# Machine-learning estimates for real and hypothetical materials

According to ML-HSE06 with spin–orbit coupling, MgSSe (Se fraction 0.1875)/In0.6875Ga0.3125As0.3125P0.6875, (001) orientation, at the in-plane lattice constant of GaAs (remark: this method failed a lab check) has a valence band offset (MgS0.8125Se0.1875 relative to In0.6875Ga0.3125As0.3125P0.6875) of -2.05 eV. At the ML-HSE06 with spin–orbit coupling level, AlGaSb (Al fraction 0.125)/InAlAs (In fraction 0.4375), (110) orientation, at the in-plane lattice constant of InP (remark: this method failed a lab check) shows a valence band offset (Al0.125Ga0.875Sb relative to In0.4375Al0.5625As) of 1.17 eV. According to ML-HSE06 with spin–orbit coupling, Zn0.6875Mg0.3125S0.1875Se0.8125/HgMgS (Hg fraction 0.3125), (001) orientation, at the in-plane lattice constant of InP (remark: this method failed a lab check) has a valence band offset (Zn0.6875Mg0.3125S0.1875Se0.8125 relative to Hg0.3125Mg0.6875S) of 0.49 eV. At the ML-HSE06 with spin–orbit coupling level, GaAsSb (Sb fraction 0.9375)/AlSb, (001) orientation, at the in-plane lattice constant of GaAs (remark: this method failed a lab check) shows a valence band offset (GaAs0.0625Sb0.9375 relative to AlSb) of 0.43 eV. According to ML-HSE06 with spin–orbit coupling, InAlSb (In fraction 0.8125)/InAlSb (In fraction 0.1875), (001) orientation, at the in-plane lattice constant of In0.625Al0.375Sb (remark: this method failed a lab check) has a valence band offset (In0.8125Al0.1875Sb relative to In0.1875Al0.8125Sb) of 0.21 eV. According to ML-HSE06 with spin–orbit coupling, GaAsP (P fraction 0.5)/Zn0.8125Mg0.1875S0.125Se0.875, (001) orientation, at the in-plane lattice constant of GaAs (remark: this method failed a lab check) has a valence band offset (GaAs0.5P0.5 relative to Zn0.8125Mg0.1875S0.125Se0.875) of 0.96 eV. According to ML-HSE06 with spin–orbit coupling, In0.5Ga0.5As/In0.8125Ga0.1875As on GaSb(110) (remark: this method failed a lab check) has a valence band offset (In0.5Ga0.5As relative to In0.8125Ga0.1875As) of 0.08 eV. At the ML-HSE06 with spin–orbit coupling level, In0.0625Al0.4375Ga0.5N/AlGaN (Al fraction 0.375), (0001) orientation, at the in-plane lattice constant of GaN (remark: this method failed a lab check) shows a valence band offset (In0.0625Al0.4375Ga0.5N relative to Al0.375Ga0.625N) of 0.02 eV. At the ML-HSE06 with spin–orbit coupling level, In0.625Ga0.375As0.5625P0.4375/In0.8125Al0.125Ga0.0625As0.75Sb0.25, (001) orientation, at the in-plane lattice constant of GaSb (remark: this method failed a lab check) shows a valence band offset (In0.625Ga0.375As0.5625P0.4375 relative to In0.8125Al0.125Ga0.0625As0.75Sb0.25) of -0.12 eV. According to ML-HSE06 with spin–orbit coupling, In0.5Ga0.5As0.5P0.5/GaAs, (001) orientation, at the in-plane lattice constant of AlP0.8125Sb0.1875 (remark: this method failed a lab check) has a valence band offset (In0.5Ga0.5As0.5P0.5 relative to GaAs) of -0.10 eV. According to ML-HSE06 with spin–orbit coupling, Al0.875Ga0.125P/Ge on GaP(001) (remark: this method failed a lab check) has a valence band offset (Al0.875Ga0.125P relative to Ge) of -1.84 eV. At the ML-HSE06 with spin–orbit coupling level, InGaP (In fraction 0.25)/AlAsSb (Sb fraction 0.125), (110) orientation, at the in-plane lattice constant of AlP0.875Sb0.125 (remark: this method failed a lab check) shows a valence band offset (In0.25Ga0.75P relative to AlAs0.875Sb0.125) of -0.33 eV. At the ML-HSE06 with spin–orbit coupling level, InGaAs (In fraction 0.6875)/AlGaSb (Al fraction 0.0625), (001) orientation, at the in-plane lattice constant of GaAs (remark: this method failed a lab check) shows a valence band offset (In0.6875Ga0.3125As relative to Al0.0625Ga0.9375Sb) of -0.85 eV. According to ML-HSE06 with spin–orbit coupling, AlAsSb (Sb fraction 0.125)/InAlP (In fraction 0.875), (110) orientation, at the in-plane lattice constant of Ge (remark: this method failed a lab check) has a valence band offset (AlAs0.875Sb0.125 relative to In0.875Al0.125P) of 0.14 eV. At the ML-HSE06 with spin–orbit coupling level, In0.1875Al0.1875Ga0.625P/AlGaP (Al fraction 0.3125), (110) orientation, at the in-plane lattice constant of GaP (remark: this method failed a lab check) shows a valence band offset (In0.1875Al0.1875Ga0.625P relative to Al0.3125Ga0.6875P) of 0.20 eV. At the ML-HSE06 with spin–orbit coupling level, ZnCdSe (Zn fraction 0.25)/Zn0.4375Cd0.125Mg0.4375Se, (110) orientation, at the in-plane lattice constant of In0.5Al0.5As (remark: this method failed a lab check) shows a valence band offset (Zn0.25Cd0.75Se relative to Zn0.4375Cd0.125Mg0.4375Se) of 0.45 eV. According to ML-HSE06 with spin–orbit coupling, GaAsSb (Sb fraction 0.625)/In0.6875Al0.3125As0.75P0.25, (001) orientation, at the in-plane lattice constant of GaAs (remark: this method failed a lab check) has a valence band offset (GaAs0.375Sb0.625 relative to In0.6875Al0.3125As0.75P0.25) of 0.85 eV. At the ML-HSE06 with spin–orbit coupling level, GaAs/Al0.1875Ga0.8125As0.125P0.875, (001) orientation, at the in-plane lattice constant of InP (remark: this method failed a lab check) shows a valence band offset (GaAs relative to Al0.1875Ga0.8125As0.125P0.875) of 0.27 eV. According to ML-HSE06 with spin–orbit coupling, ZnCdSe (Zn fraction 0.4375)/Hg0.375Zn0.625S0.0625Se0.9375, (001) orientation, at the in-plane lattice constant of In0.5625Al0.4375As (remark: this method failed a lab check) has a valence band offset (Zn0.4375Cd0.5625Se relative to Hg0.375Zn0.625S0.0625Se0.9375) of -0.24 eV. At the ML-HSE06 with spin–orbit coupling level, AlGaN (Al fraction 0.4375)/In0.125Al0.5625Ga0.3125N, (0001) orientation, at the in-plane lattice constant of GaN (remark: this method failed a lab check) shows a valence band offset (Al0.4375Ga0.5625N relative to In0.125Al0.5625Ga0.3125N) of -0.06 eV. At the ML-HSE06 with spin–orbit coupling level, InAlAs (In fraction 0.1875)/GaAsP (P fraction 0.125), (001) orientation, at the in-plane lattice constant of GaAs (remark: this method failed a lab check) shows a valence band offset (In0.1875Al0.8125As relative to GaAs0.875P0.125) of -0.35 eV. According to ML-HSE06 with spin–orbit coupling, In0.5Al0.0625Ga0.4375As0.8125Sb0.1875/InGaAs (In fraction 0.125), (001) orientation, at the in-plane lattice constant of InP (remark: this method failed a lab check) has a valence band offset (In0.5Al0.0625Ga0.4375As0.8125Sb0.1875 relative to In0.125Ga0.875As) of 0.08 eV. At the ML-HSE06 with spin–orbit coupling level, CdSeTe (Te fraction 0.125)/In0.4375Al0.5625As0.5P0.5, (001) orientation, at the in-plane lattice constant of In0.75Al0.25As (remark: this method failed a lab check) shows a valence band offset (CdSe0.875Te0.125 relative to In0.4375Al0.5625As0.5P0.5) of -0.25 eV. At the ML-HSE06 with spin–orbit coupling level, GaAsSb (Sb fraction 0.5)/AlGaSb (Al fraction 0.1875), (110) orientation, at the in-plane lattice constant of GaSb (remark: this method failed a lab check) shows a valence band offset (GaAs0.5Sb0.5 relative to Al0.1875Ga0.8125Sb) of -0.07 eV. At the ML-HSE06 with spin–orbit coupling level, InGaAs (In fraction 0.125)/Al0.3125Ga0.6875As0.625P0.375, (001) orientation, at the in-plane lattice constant of InAs (remark: this method failed a lab check) shows a valence band offset (In0.125Ga0.875As relative to Al0.3125Ga0.6875As0.625P0.375) of 0.18 eV. At the ML-HSE06 with spin–orbit coupling level, In0.375Al0.625P0.9375Sb0.0625/Al0.3125Ga0.6875As0.875Sb0.125, (110) orientation, at the in-plane lattice constant of GaAs (remark: this method failed a lab check) shows a valence band offset (In0.375Al0.625P0.9375Sb0.0625 relative to Al0.3125Ga0.6875As0.875Sb0.125) of -0.62 eV. At the ML-HSE06 with spin–orbit coupling level, In0.125Al0.1875Ga0.6875Sb/GaSb, (001) orientation, at the in-plane lattice constant of GaSb (remark: this method failed a lab check) shows a valence band offset (In0.125Al0.1875Ga0.6875Sb relative to GaSb) of -0.04 eV. At the ML-HSE06 with spin–orbit coupling level, In0.3125Ga0.6875As0.75Sb0.25/In0.3125Ga0.6875As0.9375P0.0625 on GaAs(001) (remark: this method failed a lab check) shows a valence band offset (In0.3125Ga0.6875As0.75Sb0.25 relative to In0.3125Ga0.6875As0.9375P0.0625) of 0.42 eV. According to ML-HSE06 with spin–orbit coupling, AlAsSb (Sb fraction 0.125)/AlP, (001) orientation, at the in-plane lattice constant of GaAs (remark: this method failed a lab check) has a valence band offset (AlAs0.875Sb0.125 relative to AlP) of 0.67 eV. At the ML-HSE06 with spin–orbit coupling level, In0.875Al0.125As0.375P0.625/InP on GaAs(001) (remark: this method failed a lab check) shows a valence band offset (In0.875Al0.125As0.375P0.625 relative to InP) of 0.17 eV. At the ML-HSE06 with spin–orbit coupling level, ZnTe/In0.25Al0.625Ga0.125Sb, (110) orientation, at the in-plane lattice constant of GaSb (remark: this method failed a lab check) shows a valence band offset (ZnTe relative to In0.25Al0.625Ga0.125Sb) of -0.67 eV. According to ML-HSE06 with spin–orbit coupling, In0.25Al0.75As0.3125P0.6875/InAlAs (In fraction 0.375), (001) orientation, at the in-plane lattice constant of InP (remark: this method failed a lab check) has a valence band offset (In0.25Al0.75As0.3125P0.6875 relative to In0.375Al0.625As) of -0.17 eV.